Ti<sub>3</sub>Sb/a-HfO<sub>2</sub> interface, with 4.5 O/nm² at the interface / ML-r2SCAN meta-GGA (remark: a learned potential made the glass; this method failed a lab check) / eWF 3.7 eV
crystalline Ti3HfC4 on amorphous HfSiO4 / ML-r2SCAN meta-GGA (remark: a learned potential made the glass; this method failed a lab check) / eWF 4.9 eV
crystalline WAlC2 on amorphous HfSiO4 / ML-r2SCAN meta-GGA (remark: a learned potential made the glass; this method failed a lab check) / eWF 4.5 eV
Ba<sub>3</sub>Cd/a-HfO<sub>2</sub> interface / ML-r2SCAN meta-GGA (remark: a learned potential made the glass; this method failed a lab check) / eWF 3.2 eV
crystalline Ni<sub>3</sub>Nb/a-Al<sub>2</sub>O<sub>3</sub> interface / ML-r2SCAN meta-GGA (remark: a learned potential made the glass; this method failed a lab check) / eWF 4.4 eV
crystalline technetium/a-Al<sub>2</sub>O<sub>3</sub> interface / ML-r2SCAN meta-GGA (remark: a learned potential made the glass; this method failed a lab check) / eWF 4.5 eV
crystalline Pt<sub>3</sub>Nb/a-ZrO<sub>2</sub> interface / ML-r2SCAN meta-GGA (remark: a learned potential made the glass; this method failed a lab check) / eWF 4.5 eV
crystalline MoTiN<sub>2</sub>/a-HfO<sub>2</sub> interface / ML-r2SCAN meta-GGA (remark: a learned potential made the glass; this method failed a lab check) / eWF 3.8 eV
Mn3Co on amorphous HfO2 / ML-r2SCAN meta-GGA (remark: a learned potential made the glass; this method failed a lab check) / eWF 4.1 eV
LaGa/a-ZrO<sub>2</sub> interface / ML-r2SCAN meta-GGA (remark: a learned potential made the glass; this method failed a lab check) / eWF 3.6 eV
crystalline Ta<sub>3</sub>Pt/a-Al<sub>2</sub>O<sub>3</sub> interface, with 7 O/nm² at the interface / ML-r2SCAN meta-GGA (remark: a learned potential made the glass; this method failed a lab check) / eWF 4.4 eV
largely disordered ZnRu/a-HfO<sub>2</sub> interface, with 7 O/nm² at the interface / ML-r2SCAN meta-GGA (remark: a learned potential made the glass; this method failed a lab check) / eWF 5.1 eV
crystalline PtRuN<sub>2</sub>/a-Al<sub>2</sub>O<sub>3</sub> interface, with 2 O/nm² at the interface / ML-r2SCAN meta-GGA (remark: a learned potential made the glass; this method failed a lab check) / eWF 5.1 eV
MoRh/a-SiO<sub>2</sub> interface / ML-r2SCAN meta-GGA (remark: a learned potential made the glass; this method failed a lab check) / eWF 4.3 eV
crystalline TiHfC<sub>2</sub>/a-ZrO<sub>2</sub> interface / ML-r2SCAN meta-GGA (remark: a learned potential made the glass; this method failed a lab check) / eWF 4.6 eV
crystalline Ru<sub>3</sub>Hf/a-Al<sub>2</sub>O<sub>3</sub> interface, with 7 O/nm² at the interface / ML-r2SCAN meta-GGA (remark: a learned potential made the glass; this method failed a lab check) / eWF 4.8 eV
PtRu/a-ZrO<sub>2</sub> interface / ML-r2SCAN meta-GGA (remark: a learned potential made the glass; this method failed a lab check) / eWF 4.8 eV
largely disordered LaW/a-HfO<sub>2</sub> interface / ML-r2SCAN meta-GGA (remark: a learned potential made the glass; this method failed a lab check) / eWF 3.3 eV
Zn<sub>3</sub>Re/a-HfO<sub>2</sub> interface, with 4.5 O/nm² at the interface / ML-r2SCAN meta-GGA (remark: a learned potential made the glass; this method failed a lab check) / eWF 4.4 eV
crystalline W<sub>3</sub>ZrN<sub>4</sub>/a-ZrO<sub>2</sub> interface / ML-r2SCAN meta-GGA (remark: a learned potential made the glass; this method failed a lab check) / eWF 4.2 eV
PbRe/a-HfO<sub>2</sub> interface / ML-r2SCAN meta-GGA (remark: a learned potential made the glass; this method failed a lab check) / eWF 4.2 eV
aluminum antimonide/a-ZrO<sub>2</sub> interface / ML-r2SCAN meta-GGA (remark: a learned potential made the glass; this method failed a lab check) / eWF 3.7 eV
titanium aluminide/a-HfO<sub>2</sub> interface / ML-r2SCAN meta-GGA (remark: a learned potential made the glass; this method failed a lab check) / eWF 3.6 eV
crystalline IrMo/a-HfO<sub>2</sub> interface / ML-r2SCAN meta-GGA (remark: a learned potential made the glass; this method failed a lab check) / eWF 4.4 eV